Properties predicted by machine learning for possibly hypothetical materials (not calculations)

Calculations on monoclinic CrSi23O48 in C2, monoclinic with ML-r²SCAN yield a hole mass of 27.1 m_e.